Machine-learning estimates, not calculations

* I-42d CuInSe2(101) on I41/amd HfSiO4(100): ML-estimated r²SCAN+rVV10 interface separation energy 0.37 J m-2
* Pt(111) on a Mo2N(001) (anti-anatase type) substrate: ML-estimated r²SCAN+rVV10 (remark: this method has passed no lab check, and failed one on pairs that react) work of interfacial separation per unit area 3.97 J m-2
* NaH(100) (Fm-3m) covered by Pt2Si(112) (I4/mmm): ML-estimated r²SCAN+rVV10 (remark: this method failed a lab check: work of separation) interface separation energy 1.11 J m-2
* YSi2(101) (I41/amd) covered by Co2AlSi2(01-11) (P-3m1): ML-estimated r²SCAN+rVV10 interface separation energy 2.33 J m-2
* La2O3(01-11) (P-3m1) covered by CaAg(010) (Cmcm): ML-estimated r²SCAN+rVV10 (remark: this method failed a lab check: work of separation) interface separation energy 0.89 J m-2
* RbLuS2(0001) (R-3m) covered by Er(0001) (P63/mmc): ML-estimated r²SCAN+rVV10 (remark: this method failed a lab check: work of separation) interface separation energy 0.27 J m-2
* RbHoSe2(10-14) (R-3m) covered by TiSi2(010) (Fddd): ML-estimated r²SCAN+rVV10 (remark: this method failed a lab check: work of separation) interface separation energy 0.74 J m-2
* Y4C5(010) (Pbam) covered by Re(0001) (P63/mmc): ML-estimated r²SCAN+rVV10 interface separation energy 3.83 J m-2
* MoP(10-10) (P-6m2) covered by AuSn4(001) (Ccce): ML-estimated r²SCAN+rVV10 interface separation energy 1.29 J m-2
* AgBr(100) (Fm-3m) covered by SrBi2Ta2O9(100) (Cmc21): ML-estimated r²SCAN+rVV10 interface separation energy 0.69 J m-2
* WB2(0001) (P63/mmc) covered by HoHg(111) (Pm-3m): ML-estimated r²SCAN+rVV10 interface separation energy 3.59 J m-2
* Fd-3m LuIr2(100) on P63/mmc RhTe(10-10): ML-estimated r²SCAN+rVV10 interface separation energy 2.16 J m-2
* HfS3(001) (P21/m) covered by SrGd2O4(001) (Pnma): ML-estimated r²SCAN+rVV10 interface separation energy 0.53 J m-2
* Be(0001) on a ZrO2(100) (polar orthorhombic hafnia structure) substrate: ML-estimated r²SCAN+rVV10 (remark: this method failed a lab check: a work of adhesion's change between two substrates) work of interfacial separation per unit area 1.4 J m-2
* La2O2Te(103) (I4/mmm) covered by Ti3AlC2(0001) (P63/mmc): ML-estimated r²SCAN+rVV10 (remark: this method failed a lab check: work of separation) interface separation energy 1.97 J m-2
* BaSrTi2O6(110) (I4mm) [perovskite (100)] covered by SrNbO3(010) (Pnma): ML-estimated r²SCAN+rVV10 (remark: this method failed a lab check: work of separation) interface separation energy 3.35 J m-2
* Mo3Si(110) (Pm-3n) covered by FeAl6(001) (Cmcm): ML-estimated r²SCAN+rVV10 interface separation energy 4.68 J m-2
* LaNi2(100) (Fd-3m) covered by HfB2(11-20) (P6/mmm): ML-estimated r²SCAN+rVV10 interface separation energy 4.05 J m-2
* TbZn(100) (Pm-3m) covered by ZrRu(100) (Pm-3m): ML-estimated r²SCAN+rVV10 interface separation energy 4.15 J m-2
* InF3(01-12) (R-3c) covered by Nb(110) (Im-3m): ML-estimated r²SCAN+rVV10 (remark: this method failed a lab check: work of separation) interface separation energy 2.4 J m-2
* NaHoS2(0001) (R-3m) covered by TiSi2(021) (Cmcm): ML-estimated r²SCAN+rVV10 (remark: this method failed a lab check: work of separation) interface separation energy 0.37 J m-2
* MnPt(001) (P4/mmm) covered by Cu(111) (Fm-3m): ML-estimated r²SCAN+rVV10 interface separation energy 3.44 J m-2
* InP(100) (F-43m) covered by NdMg2(100) (Fd-3m): ML-estimated r²SCAN+rVV10 (remark: this method failed a lab check: work of separation) interface separation energy 2.84 J m-2
* P6/mmm SrAg5(10-10) on Pnma Ir3Si4(100): ML-estimated r²SCAN+rVV10 interface separation energy 2.1 J m-2